Formula, Space group, Theory, Real part of the complex refractive index at 589 nm
FrCs8Rb7Zn16F48, I4mm, ML-r2SCAN shifted to the HSE06 gap, 1.53
Hf5Mn3O16, "Cm, No. 8", ML-r2SCAN+U shifted to the HSE06 gap, 2.30